Estimated by a model fitted to DFT

the OsSb2(010) (Pnnm)/MgF2(110) (P4_2/mnm) interface was studied in estimated r²SCAN+rVV10, where its work of interfacial separation equals 0.35 J/m2.